crystal  functional  remark  formation energy [eV per atom]
a-Zn0.6Te0.4O1.4  ML-r²SCAN+rVV10  a learned potential made the glass  -1.4
amorphous Si53B22Ca18Y7 oxynitride with 50% N  ML-r²SCAN+rVV10  a learned potential made the glass  -2.1
Ba0.82Cu0.12Ta0.06 metallic glass  ML-DFT-r2SCAN  a learned potential made the glass  0.0
amorphous silicon barium oxynitride (Ba/(Si+Ba) = 0.33, N/(N+O) = 0.68)  ML-r²SCAN+rVV10  a learned potential made the glass  -1.8
a-Si0.77Sc0.23O1.89  ML-r²SCAN+rVV10  a learned potential made the glass  -3.1
Ta0.7Zr0.07B0.23 metallic glass  ML-DFT-r2SCAN  a learned potential made the glass  -0.1
a-Hf0.55Al0.24Ta0.21O1.985  ML-r²SCAN+rVV10  a learned potential made the glass  -3.5
amorphous Si58B28Y14 oxynitride with 31% N  ML-r²SCAN+rVV10  a learned potential made the glass  -2.3
a-Si0.52K0.26Na0.16P0.06O1.4  ML-r²SCAN+rVV10  a learned potential made the glass  -2.7
a-Ge0.08Te0.24Se0.68  ML-r²SCAN+rVV10  a learned potential made the glass  0.0
Al0.82W0.18 metallic glass (mass density 2.911 g cm⁻³)  ML-r²SCAN+rVV10  a learned potential made the glass  0.3
a-Si0.62Hf0.22Zr0.16O2  ML-r²SCAN+rVV10  a learned potential made the glass  -3.2
Ni0.51Ta0.22B0.27 metallic glass  ML-DFT-r2SCAN  a learned potential made the glass  -0.2
a-Sr0.47Zn0.36Sn0.17O1.17  ML-r²SCAN+rVV10  a learned potential made the glass  -2.3
amorphous Ge44Te37S19  ML-r²SCAN+rVV10  a learned potential made the glass  0.0
amorphous tungsten oxynitride (N/(N+O) = 0.66)  ML-r²SCAN+rVV10  a learned potential made the glass  -1.1